1. ZrMg₄N₄ (P-1, #2), Al-on-Zr substitution: ML-HSE06 hybrid DFT (remark: further charges may be stable) ε(0/-) − Ev 0.7 eV
2. Ti₃O₃N₂ (Cmcm, #63), Al-on-Ti substitution: ML-r2SCAN with HSE06 band edges (remark: further charges may be stable) ε(0/-) − Ev 0.3 eV
3. BaAs2O6 (C2/c), K on Ba's site: ML-r2SCAN with HSE06 band edges (remark: further charges may be stable) ε(0/-) − Ev 1.3 eV
4. AlScBiTe₃ (R-3m, #166), Al-site vacancy: ML-r2SCAN with HSE06 band edges (remark: further charges may be stable) ε(0/-) − Ev 0.0 eV
5. Ga₅As₃S₃ (Pmm2, #25), La-on-Ga substitution: ML-r2SCAN with HSE06 band edges (remark: further charges may be stable) ε(0/-) − Ev 1.8 eV
6. indium mononitride (InN) (P6₃mc, #186), N on the In site: ML-DD-RSH-CAM (remark: further charges may be stable) ε(0/-) − Ev 1.3 eV
7. In2FeN3 (Imm2), N on Fe's site: ML-r2SCAN with HSE06 band edges (remark: further charges may be stable) ε(0/-) − Ev 1.5 eV
8. Ag2BeGeS4 (I-4), N on S's site: ML-DD-RSH-CAM (remark: further charges may be stable) ε(0/-) − Ev 0.8 eV
9. aluminium antimonide (AlSb) (P6₃mc, #186), Ti-on-Al substitution: ML-HSE06 hybrid DFT (remark: further charges may be stable) ε(0/-) − Ev 0.9 eV
10. InTm₂Na₃Se₆ (C2/m, #12), I-on-Se substitution: ML-r2SCAN+rVV10 with HSE06 band edges (remark: further charges may be stable; 4f levels left out) ε(0/-) − Ev 2.2 eV
11. cadmium silicon diarsenide (CdSiAs₂) (I-42d, #122), Al-on-Si substitution: ML-HSE06 hybrid DFT (remark: further charges may be stable) ε(0/-) − Ev 0.0 eV
12. C6H13CdNO9 (P21), O vacancy: ML-HSE06 hybrid DFT (remark: further charges may be stable) ε(0/-) − Ev 5.5 eV
13. Bi2Te2Se (R-3m), Pb on Bi's site: ML-HSE06 hybrid DFT (remark: further charges may be stable) ε(0/-) − Ev 0.0 eV
14. TeSe₅ (C2, #5), Br-on-Se substitution: ML-HSE06 hybrid DFT (remark: further charges may be stable) ε(0/-) − Ev 1.0 eV
15. Mg₂O₃ (Ia-3, #206), Mg-site vacancy: ML-r2SCAN with HSE06 band edges (remark: further charges may be stable) ε(0/-) − Ev 1.7 eV
16. calcium titanate-type magnesium aluminium oxide, Ti-on-Al substitution: ML-HSE06 hybrid DFT (remark: further charges may be stable) ε(0/-) − Ev 6.0 eV
17. Ta₁₇AuLi₁₈O₃₆ (P3m1, #156), native Au interstitial: ML-r2SCAN with HSE06 band edges (remark: further charges may be stable) ε(0/-) − Ev 1.5 eV
18. HfO2 (P21/c), Nb on Hf's site: ML-DD-RSH-CAM (remark: further charges may be stable) ε(0/-) − Ev 5.1 eV
19. BaCaBe₂B₂O₆F₂ (P-3c1, #165), N-on-O substitution: ML-r2SCAN with HSE06 band edges (remark: further charges may be stable) ε(0/-) − Ev 3.2 eV
20. tin(IV) oxide (SnO₂) (P4₂/mnm, #136), Mg-on-Sn substitution: ML-r2SCAN meta-GGA (remark: further charges may be stable) ε(0/-) − Ev 0.8 eV
21. SrZn₂As₂O₈ (P2₁/c, #14), Si-on-As substitution: ML-HSE06 hybrid DFT (remark: further charges may be stable) ε(0/-) − Ev 1.4 eV
22. BaGe2O5 (Cmce), In on Ge's site: ML-r2SCAN with HSE06 band edges (remark: further charges may be stable) ε(0/-) − Ev 1.3 eV
23. SnZnCuAgTe₄ (I-4, #82), Al-on-Sn substitution: ML-r2SCAN+rVV10 with HSE06 band edges (remark: further charges may be stable) ε(0/-) − Ev 0.0 eV
24. ZnGeAsP (Cc, #9), As-site vacancy: ML-r2SCAN with HSE06 band edges (remark: further charges may be stable) ε(0/-) − Ev 0.6 eV
25. AlIn₃Sb₄ (P-43m, #215), Sc-on-In substitution: ML-HSE06 hybrid DFT (remark: further charges may be stable) ε(0/-) − Ev 1.1 eV
26. Li2PtCl6 (Fm-3m), Cl vacancy: ML-r2SCAN+rVV10 with HSE06 band edges (remark: further charges may be stable) ε(0/-) − Ev 2.9 eV
27. Mo₂YSbO₉ (C2/c, #15), Re-on-Mo substitution: ML-HSE06 hybrid DFT (remark: further charges may be stable) ε(0/-) − Ev 3.7 eV
28. Al₂Au₂SSe₃ (C2, #5), Au-site vacancy: ML-DD-RSH-CAM (remark: further charges may be stable) ε(0/-) − Ev 0.3 eV
29. Dy₂OS₂ (P2₁/c, #14), Co-on-Dy substitution: ML-HSE06 hybrid DFT (remark: further charges may be stable; 4f levels left out) ε(0/-) − Ev 0.5 eV
30. BiCu₄Gd₃Se₄O₄ (P4/nmm, #129), Zr-on-Bi substitution: ML-r2SCAN with HSE06 band edges (remark: further charges may be stable) ε(0/-) − Ev 1.5 eV
31. Ba₆SrZrB₆O₁₈ (R-3, #148), Nb-on-Zr substitution: ML-HSE06 hybrid DFT (remark: further charges may be stable) ε(0/-) − Ev 4.1 eV
32. AgY₈Cs₃As₄S₈ (Cmmm, #65), La-on-Y substitution: ML-r2SCAN with HSE06 band edges (remark: further charges may be stable) ε(0/-) − Ev 1.4 eV